1. rhombohedral Co-Cu compound CoCu$_{3}$(10-17) surface (R-3m): ML-DFT-r2SCAN surface energy γ 1.76 J m⁻²
2. Fm-3m PbTe(110) on P-1 HfZrO4(110) [baddeleyite (110)]: ML-r2SCAN+rVV10 with HSE06 band edges valence-band edge of PbTe above that of HfZrO$_{4}$ 2.80 eV
3. CdZn2TeSe2 (Cc), interstitial Cu: ML-r2SCAN with HSE06 band edges (remark: further charges may be stable) (0/−) defect level above the top of the valence band 2.01 eV
4. tetragonal titanium ruthenium palladium antimonide (TiRuPdSb) (I-4m2): ML-DFT-r2SCAN Drude plasma frequency 2.32 eV
5. amorphous Si51Ca49 oxynitride with 18% N: ML-r2SCAN+rVV10 (remark: a learned potential made the glass) modulus of elasticity in tension 87 GPa
6. tetragonal Ba$_{2}$OTe (P4/nmm), $\mathrm{N_{Te}}$: ML-r2SCAN+rVV10 with HSE06 band edges (remark: further charges may be stable) (0/−) defect level above the top of the valence band 1.99 eV
7. monoclinic Ba-In-Ga-Au compound Ba$_{3}$InGa$_{8}$Au$_{24}$ (P2/m): ML-DFT-r2SCAN predicted bandgap 0.00 eV
8. monoclinic strontium boroarsenate (P2$_{1}$/c): ML-DFT-r2SCAN electronic part of the relative permittivity at the r²SCAN level 2.95
9. cubic titanium barium oxide (Ti$_{3}$Ba$_{3}$O) (Fd-3m), Ti_Ba–Ba_Ti double antisite, charge: 0: ML-DFT-r2SCAN formation energy of a close antisite pair 2.40 eV
10. cubic Tb$_{5}$Hf$_{4}$Nb$_{2}$BiAu$_{4}$ (Fm-3m): ML-DFT-r2SCAN K$_{0}$ 97 GPa
11. Hf$_{5}$Si$_{3}$ on a Si(110) substrate, with interfacial F: ML-r2SCAN with HSE06 band edges (remark: this method failed a lab check) n-type Schottky barrier 0.38 eV
12. hexagonal titanium (P6$_{3}$/mmc), Mn in dilute solid solution: ML-DFT-r2SCAN enthalpy of dissolution of the solute from its elemental form 0.12 eV
13. cubic platinum antimonide (Pt$_{7}$Sb) (Fm-3m): ML-DFT-r2SCAN E$_{form}$ -0.08 eV atom⁻¹
14. WNb3Ga2C2 (P-3): ML-DFT-r2SCAN K$_{0}$ 198 GPa
15. monolayer h-BN contacted by NbSe$_{2}$: ML-r2SCAN+rVV10 with HSE06 band edges (remark: this method failed a lab check) n-type Schottky barrier 3.99 eV
16. monoclinic Mg$_{9}$Al$_{4}$As$_{3}$N$_{7}$ (P2$_{1}$): ML-DFT-HSE06 clamped-ion dielectric permittivity ε(∞) 5.93
17. tetragonal calcium hafnium oxide (Ca$_{2}$HfO$_{4}$) (P4$_{1}$22), (1 0 0)-oriented surface: ML-r2SCAN+rVV10 ionisation energy 4.78 eV
18. monoclinic HfSSe(0 0 1) surface (P2$_{1}$/m): ML-r2SCAN+rVV10 ionisation energy 6.15 eV
19. Fm-3m SrS(100) on Pnma SrHfO3(001), fit 2: ML-r2SCAN+rVV10 with HSE06 band edges valence-band edge of SrS above that of SrHfO$_{3}$ 1.45 eV
20. triclinic ordered Hf$_{0.5}$Zr$_{0.5}$O$_{2}$ (P-1), O vacancy hopping, ion charge: -2, path: the easiest: ML-HSE06 on a learned potential's paths barrier height for migration 0.79 eV
21. TaIn/a-Al$_{2}$O$_{3}$ interface: ML-DFT-r2SCAN (remark: a learned potential made the glass; this method failed a lab check) effective work function (EWF) 4.17 eV
22. AuMo/a-Al$_{2}$O$_{3}$ interface: ML-DFT-r2SCAN (remark: a learned potential made the glass) unrelaxed W$_{sep}$ 0.87 J m⁻²
23. Gd8Si9Sn3Pd3Pt (P6/mmm), (20-21) surface: ML-DFT-r2SCAN surface energy γ 1.17 J m⁻²
24. ZrRh$_{3}$ on a c-BN(001) substrate: ML-r2SCAN with HSE06 band edges (remark: this method failed a lab check) n-type Schottky barrier 3.64 eV
25. hexagonal zirconium disilicide(10-10) surface (P6$_{4}$22): ML-DFT-r2SCAN work function Φ 3.49 eV
26. monoclinic copper vanadium telluride (CuV$_{2}$Te$_{2}$) (C2), (0 0 1)-oriented surface: ML-DFT-r2SCAN work function Φ 4.58 eV
27. orthorhombic Hf$_{2}$IrPt$_{5}$Au$_{2}$Cl(0 0 1) surface (Cmc2$_{1}$): ML-DFT-r2SCAN work function Φ 5.36 eV
28. In$_{0.25}$Al$_{0.75}$As$_{0.4375}$P$_{0.5625}$/AlAs heterojunction, coherently strained to (001)-oriented In$_{0.25}$Al$_{0.75}$P: ML-HSE06 with spin–orbit coupling (remark: this method failed a lab check) valence-band edge of In$_{0.25}$Al$_{0.75}$As$_{0.4375}$P$_{0.5625}$ above that of AlAs -0.10 eV
29. amorphous Ir71Si29 oxide: ML-DFT-r2SCAN (remark: a learned potential made the glass) energy of formation per atom -2.08 eV atom⁻¹
30. monoclinic H$_{33}$C$_{25}$N$_{2}$ClO$_{8}$(1 0 -1) surface (P2$_{1}$/c): ML-DFT-r2SCAN ionisation energy 5.28 eV
31. orthorhombic Ru-Pt compound RuPt(0 0 1) surface (Cmcm): ML-DFT-r2SCAN surface energy γ 2.24 J m⁻²
32. orthorhombic Ni-Ir-Zn compound Ni$_{6}$IrZn$_{5}$(0 0 1) surface (Immm): ML-DFT-r2SCAN work function Φ 4.59 eV